Machine-learning estimates, not calculations

formula & space group & case & method & remark & result \\
\hline
rutile SnO2 & - & Si-on-Sn substitution next to the Nb-on-Sn substitution & surrogate HSE06 & shallow levels aren't counted & E(+2/+1) − E_VBM 0.22 eV \\
germanium & - & P_Ge-Ru_Ge complex & ML-estimated HSE06 & shallow levels aren't counted & energy of the +2/+1 transition above the valence band top 0.11 eV \\
MgO & Fm-3m & C_i defect directly beside I on the O sublattice & ML-HSE06 & shallow levels aren't counted & +2/+1 thermodynamic level (from VBM) 2.82 eV \\
theta-Al$_2$O$_3$ & C2/m, monoclinic & missing Al atom complexed with the vanadium interstitial & estimated HSE06 & shallow levels aren't counted & transition level above valence band (0/-1) 2.6 eV \\
β-Si3N4 & P63/m & As on Si's site next to C on Si's site & estimated HSE06 & shallow levels aren't counted & E(-3/-5) − E_VBM 5.6 eV \\
hafnon, HfSiO4 & - & Ag_Si-Ti_Si pair & ML-estimated HSE06 & shallow levels aren't counted & -3/-4 thermodynamic level (from VBM) 5.83 eV \\
wurtzite AlN & P63mc & Zn in place of one Al atom beside Y at an Al site & ML-estimated HSE06 & shallow levels aren't counted & ε(0/-1) above the valence band maximum 1.02 eV \\
rutile TiO2 & P42/mnm & Cu interstitial in the first coordination shell of the Ta_Ti substitutional defect & surrogate HSE06 & shallow levels aren't counted & transition level above valence band (+4/+3) 0.25 eV \\